Approximate values: calculated results with some random noise added.

Question: For single-layer SnS₂/V(110) (remark: the sheet didn't stay whole; this method failed a lab check: a barrier's change between two contacts, against spectra), what is the n-type SBH in approximate r2SCAN+rVV10 with HSE06 band edges? Answer: 0.68 eV.
For NiAl on c-BN(001) (remark: this method failed its lab check), the n-type SBH at the approximate r2SCAN with HSE06 band edges level of theory is about 2.86 eV.
For a system consisting of single-layer WSi₂N₄/Fe(100) (remark: this method failed a lab check: a barrier's change between two contacts, against spectra), the approximate r2SCAN+rVV10 with HSE06 band edges n-type SBH is about 0.42 eV.
Here the n-type SBH for a Pnma NiSi(001)/I4/mmm Ca₄Bi₂O(001) stack (remark: this method failed a lab check: a barrier's change between two metals on one substrate) is given by approximate r2SCAN+rVV10 with HSE06 band edges as 0.9 eV.
The n-type SBH that approximate r2SCAN+rVV10 with HSE06 band edges assigns to a P6₃/mmc Ti₂AlN(0001)/P-3m1 Rb₂PtC₂(11-20) stack (remark: this method failed a lab check: a barrier's change between two metals on one substrate) is 0.72 eV.
With the approximate r2SCAN with hybrid band edges functional, the electron barrier height for the GaN–a-ErYO₃ interface (remark: a learned potential made the glass; this method failed a lab check: barrier for electrons; 4f levels left out) works out to about 1.99 eV.
We report the approximate r2SCAN+rVV10 with HSE06 band edges n-type SBH for Fm-3m ThP(100) on I-42d ZnSnP2(100) (remark: this method failed a lab check: a barrier's change between two metals on one substrate) as 0.3 eV.
Question: For a Pm-3m TbHg(110)/Fm-3m PbSe(110) stack (remark: this method failed a lab check: a barrier's change between two metals on one substrate; 4f levels left out), what is the n-type SBH in approximate r2SCAN+rVV10 with HSE06 band edges? Answer: -0.5 eV.
With the approximate r2SCAN+rVV10 with HSE06 band edges functional, the n-type SBH for Pd(111) on BaO(110) (rock salt structure) works out to about 1.4 eV.
The n-type SBH for a Pm-3m MgAu(110)/F-43m BAs(110) stack (remark: this method failed a lab check: a barrier's change between two metals on one substrate), according to approximate r2SCAN+rVV10 with HSE06 band edges, is about 1.3 eV.
At the approximate r2SCAN+rVV10 with HSE06 band edges level, the n-type SBH for a Fm-3m Al(110)/P-3m1 La₂O₃(01-11) stack (remark: this method failed a lab check: a barrier's change between two metals on one substrate) is about 1.41 eV.
The approximate r2SCAN+rVV10 with HSE06 band edges prediction for the n-type SBH of Immm Nb3B4(101) on R-3 MgTiO3(10-14) (remark: this method failed a lab check: a barrier's change between two metals on one substrate) is about 1.2 eV.
Our approximate r2SCAN+rVV10 with HSE06 band edges estimate of the n-type SBH for single-layer PtTe₂/TaN(100) (remark: the sheet didn't stay whole; this method failed a lab check: a barrier's change between two contacts, against spectra) is 1.1 eV.
The approximate r2SCAN with HSE06 band edges number for the n-type SBH of NiSb on InGaP2(110) (remark: this method failed a lab check: a barrier's change between two contacts on one III–V crystal; this method failed a lab check: a barrier's change between two nitrides or other such compounds on Si or Ge) is 0.8 eV.
For ScSi on top of Si(100) (remark: this method failed its lab check), the n-type SBH expected from approximate r2SCAN with HSE06 band edges is 0.12 eV.
In this work, the n-type SBH for Pnma IrSi(011) on Fm-3m SrO(100) (remark: this method failed a lab check: a barrier's change between two metals on one substrate) at the approximate r2SCAN+rVV10 with HSE06 band edges level is about 1.07 eV.
We report the approximate r2SCAN+rVV10 with HSE06 band edges n-type SBH for a Cmcm ScSi(111)/P4₂/nmc HfO₂(100) stack (remark: this method failed a lab check: a barrier's change between two metals on one substrate) as about 2.2 eV.
